# Values estimated by a neural network for materials that may not exist

vanadium pentafluoride (space group P2₁)
functional: ML-r2SCAN+rVV10 shifted to the HSE06 gap
refractive index in the long-wavelength limit: 1.73

Co2VSbO6 (space group P21/c)
functional: ML-HSE06 hybrid DFT
electronic polarizability αe: 13.8 Å³ per formula unit

CaNi₉Si₂ (space group I4₁/amd)
functional: ML-r2SCAN meta-GGA
vF,rms: 2.37 ×10⁵ m/s

MnLaCrTe₄ (space group P2/c)
functional: ML-r2SCAN+rVV10
net magnetization: 1.002 μ_B/atom

Bi₂O₃(010)/trigonal La₂O₃(0001)
functional: ML-r2SCAN+rVV10 with HSE06 band edges
conduction band offset (Bi₂O₃ relative to La₂O₃): -1.52 eV

KCuIn2Te4 (space group I-4)
functional: ML-r2SCAN+rVV10
zero-point energy: 19.7 meV per atom

B₂Ni₃Ir₄ (space group C2/m)
functional: ML-r2SCAN meta-GGA
ρλ along the most favorable axis: 8.4 ×10⁻¹⁶ Ω m²

Y₃Mg₂Zn₄PdRh₂ (space group P-3m1)
functional: ML-r2SCAN meta-GGA
33 component of the elastic stiffness tensor in Voigt notation: 126 GPa

Fe₃Rh₂Pt₃ (space group Immm)
functional: ML-r2SCAN meta-GGA
unscreened intraband plasma energy: 4.65 eV

SrMg₂Zn₂Sn₂ (space group R-3m)
functional: ML-r2SCAN meta-GGA
absorption cross section per particle volume (C_abs/V) for a small sphere immersed in water, 400 to 700 nm: 8.73 μm²/μm³

Ti₃PN (space group Pm-3m)
functional: ML-r2SCAN meta-GGA
N(EF): 0.65 per eV per atom

Ga₀.₅In₀.₅P/Ga₀.₄₃₇₅Al₀.₅₆₂₅As heterojunction, coherently strained to (001)-oriented Ge₀.₉₆₈₇₅Sn₀.₀₃₁₂₅
functional: ML-HSE06 + spin-orbit coupling
predicted energy gap of In₀.₅Ga₀.₅P: 1.81 eV